| Crystal | Symmetry | Method | Result |
|---|---|---|---|
| CaLaY2Ru | P4/mmm | ML-DFT-r2SCAN | elastic constant C44 21 GPa |
| Mn4Ir7Sn6 | Im-3m | ML-DFT-PBEsol | elastic modulus 183 GPa |
| Na2CoNi2O6 (sodium cobalt nickel oxide) | C2/m | ML-r²SCAN+U | energy separation to the next valence band of the same spin 0.19 eV |
| NiZnP4O12 | C2/c | ML-r²SCAN+U shifted to the HSE06 gap | direct optical absorption coefficient α at λ = 589 nm 0 per μm |
| P4/nmm NaMgAs (101)/Fd-3m Ge (100) interface, coincidence cell 3 | - | ML-r²SCAN+rVV10 with HSE06 band edges | conduction-band edge of NaMgAs above that of Ge 0.1 eV |
| ZnKAs2 | I-42d | ML-r²SCAN shifted to the HSE06 gap | direct absorption onset at α = 10 μm⁻¹ 1.8 eV |
| Sr7Fe7Co2B7Rh3 | P213 | ML-DFT-r2SCAN | interband part of Im ε(ω) at a photon energy of 3 eV 11 |
| SrTaZnGe2 | I-4m2 | ML-DFT-r2SCAN | √⟨v_F²⟩ 3.6 ×10⁵ m/s |